* Ca₁₀Co₂Cu₅Si₃ (space group Pm): ML-DFT-r2SCAN enthalpy of formation -0.22 eV atom⁻¹
* MgN₅O₂P₃Sr (space group P2₁/c), C(N) center: ML-DFT-HSE06 (remark: further charges may be stable) (0/-1) acceptor level above the valence band 2.09 eV
* face-centered cubic palladium, dilute limit of Ag doping: ML-DFT-r2SCAN enthalpy of solution from the pure element -0.01 eV
* (101̄0)-oriented C₆H₁₁N₇O₄ surface (space group P6₃mc): ML-DFT-r2SCAN specific surface energy 0.17 J/m²
* (101)-oriented O₈Sn₃Ti surface (space group P2₁): ML-r2SCAN+rVV10 specific surface energy 1.63 J/m²
* Ta2O5 (space group Pmma), (112) surface: an ML model of the study of adsorption in HSE06 (starting from r2SCAN's structures) F adsorption energy (HSE06) 1.06 eV
* ZnBe4S5 (space group P21), (001) surface, from the bulk band edges: ML-DFT-r2SCAN IP 6.52 eV
* Be₃Mo/a-HfO₂: ML-DFT-r2SCAN (remark: a learned potential made the glass; this method failed a lab check) effective work function 3.66 eV
* sodium antimonite (NaSbO₂) (space group Cc): ML-r2SCAN+rVV10 enthalpy of formation -1.64 eV atom⁻¹
* MgBa3Se4 (space group I-42m): ML-DFT-r2SCAN electronic contribution to the dielectric constant from r2SCAN 4.72
* FeRu/a-HfO₂: ML-DFT-r2SCAN (remark: a learned potential made the glass) rigid work of separation 2.05 J/m²
* monolayer antimonene on a platinum(110) electrode: ML-r2SCAN+rVV10 unrelaxed W_sep 3.27 J/m²
* Cs4PdC2S8 (space group Cm): ML-r2SCAN and r2SCAN+rVV10 static dielectric constant κ 6.04
* Au₁₄In₆Sr₃Y₆ (space group R3̄m): ML-DFT-r2SCAN plasma frequency 3.25 eV
* sodium orthonitrate (Na₃NO₄) (space group Pnma): ML-DFT-HSE06 optical permittivity ε_opt 2.25
* FLi₂MnO₄V (space group Pnma): ML-PBEsol+U (remark: without LO-TO splitting) top zone-centre optical mode 893 1/cm
* (221)-oriented C₁₄H₁₁CsO₄ surface (space group C2/c): ML-DFT-r2SCAN specific surface energy 0.08 J/m²
* Tc3La on amorphous ZrO2: ML-DFT-r2SCAN (remark: a learned potential made the glass) rigid work of separation 3.07 J/m²
* I41md TaAs(001) on Cm AlGa3N4(010) [wurtzite (11-20)]: ML-r2SCAN+rVV10 with HSE06 band edges (remark: this method failed a lab check) n-SBH 1.29 eV
* amorphous Ge30As14Se56: ML-r2SCAN+D3 (remark: a learned potential made the glass) energy of formation -0.12 eV atom⁻¹
* Pt₂S₆Ta₉ (space group P6̄2m): ML-DFT-r2SCAN plasma frequency 1.74 eV
* tin disulfide (0001) (P3̄m1) grown on bismuth oxyselenide (112) (I4/mmm): ML-r2SCAN+rVV10 (remark: this method failed a lab check) work of separation (WoS) 0.32 J/m²
* (100)-oriented B₂La₃Sn₄ surface (space group Immm): ML-r2SCAN+rVV10 specific surface energy 0.95 J/m²
* tungsten(110) bonded to scheelite-type strontium molybdate (112): ML-r2SCAN+rVV10 with HSE06 band edges n-SBH 0.84 eV
* TmNiP (space group P-6m2): ML-DFT-r2SCAN (remark: 4f levels left out) estimated VBM–CBM gap 0.00 eV
* a-Si₀.₆Sc₀.₄O₀.₇₂N₀.₇₂ on a germanium substrate: ML-r2SCAN with hybrid band edges (remark: a learned potential made the glass; this method failed a lab check) conduction band offset Ec(Si₀.₆Sc₀.₄O₀.₇₂N₀.₇₂) − Ec(Ge) 2.62 eV
* W₀.₇₄La₀.₂₆O₁.₁₂N₀.₉₉₃ glass: ML-DFT-r2SCAN (remark: a learned potential made the glass) dielectric constant κ (static) 19.3
* N₂Sc₄Zr (space group R3m), neutral V(N) center, at the N-rich extreme: ML-DFT-r2SCAN formation energy 4.67 eV
* (001)-oriented CaO₄Ru surface (space group I4₁/a): ML-DFT-r2SCAN IP 5.91 eV
* (221̄)-oriented MnNp₂Rb₂S₆ surface (space group C2/m): ML-r2SCAN+rVV10 IP 4.11 eV
* FeNaS₂ (space group Fddd), calculated at 300 K: ML-DFT-r2SCAN kL (no isotope scattering) 1.28 W/m-K
* P42/mnm IrO2(100) on P-3m1 Ag2F(01-11): ML-r2SCAN+rVV10 (remark: this method failed a lab check) work of separation (WoS) 1.66 J/m²